Machine-learning estimates, not calculations

When the body-centered cubic Nb(100)/cubic LaRu$_{2}$(111) interface is calculated with ML-r²SCAN+rVV10, the work of separation (WoS) is 3.57 J m-2.

We ran ML-r²SCAN+rVV10 on the orthorhombic Cu$_{3}$Ge(001)/hexagonal Sm(0001) interface and found that its work of separation (WoS) is 2.68 J m-2.

When the trigonal TiTe$_{2}$(0001)/cubic ZnS(111)A interface is calculated with ML-r²SCAN+rVV10 (remark: this method failed a lab check: work of separation), the work of separation (WoS) is 0.29 J m-2.

When the tetragonal CuAu(101)/hexagonal NbB$_{2}$(10-11) interface is calculated with ML-r²SCAN+rVV10, the work of separation (WoS) is 2.57 J m-2.

We ran ML-r²SCAN+rVV10 on the cubic PbS(111)/trigonal CaZn$_{2}$As$_{2}$(0001) interface and found that its work of separation (WoS) is 0.48 J m-2.

We ran ML-r²SCAN+rVV10 on the hexagonal Nd(0001)/hexagonal K$_{3}$Bi(0001) interface (remark: this method failed a lab check: work of separation) and found that its work of separation (WoS) is 0.44 J m-2.

We ran ML-r²SCAN+rVV10 on P4/mbm V3B2(110) on P4/nmm BaHCl(101) (remark: this method failed a lab check: work of separation) and found that its work of separation (WoS) is 1.45 J m-2.

When the L12 ScRh$_{3}$(100)/tetragonal Cr$_{5}$B$_{3}$(001) interface is calculated with ML-r²SCAN+rVV10, the work of separation (WoS) is 6.22 J m-2.